Estimates for ideal, clean interfaces

We ran ML-r2SCAN+rVV10 on a cubic Cu(100)/cubic LiH(100) junction (remark: this method failed a lab check: work of separation) and found that its work of separation per unit area is 0.91 J m-2.

When a hexagonal WC(101̄0)/hexagonal Li₃As(101̄1) junction is calculated with ML-r2SCAN+rVV10 (remark: this method failed a lab check: work of separation), the work of separation per unit area is 1.45 J m-2.

When a hexagonal Ru(101̄1)/tetragonal W₅Si₃(101) junction is calculated with ML-r2SCAN+rVV10, the work of separation per unit area is 5.37 J m-2.

We ran ML-r2SCAN+rVV10 on a cubic La₂O₃(110)/tetragonal AlInP₂(112) [zincblende (110)] junction and found that its work of separation per unit area is 1.36 J m-2.

When P4/mmm FeNi(101) on P63/mmc Dy(0001) is calculated with ML-r2SCAN+rVV10, the work of separation per unit area is 3.39 J m-2.

When a trigonal Ni₂In₃(0001)/cubic HoTl(110) junction is calculated with ML-r2SCAN+rVV10, the work of separation per unit area is 2.02 J m-2.

When C2/c Ta2O5(100) on Cmcm Ca3VN3(010) is calculated with ML-r2SCAN+rVV10, the work of separation per unit area is 1.84 J m-2.

We ran ML-r2SCAN+rVV10 on a tetragonal Mo₅Si₃(101)/hexagonal Tm(101̄0) junction and found that its work of separation per unit area is 3.51 J m-2.